ML-r2SCAN+rVV10 gives Sb₂SeS₅(111) surface (space group Cmcm) an ionization potential of 5.5 eV.
ML-r²SCAN gives the (101) surface of GeMoO4 (space group I41/a) an ionization potential of 5.8 eV.
ML-r²SCAN gives K₉Sb₃Te₈Se₄(100) surface (space group Pm3̄) an ionization potential of 4.7 eV.
ML-r²SCAN gives the (120) surface of SnNbO3F (space group Pna21) an ionization potential of 6.4 eV.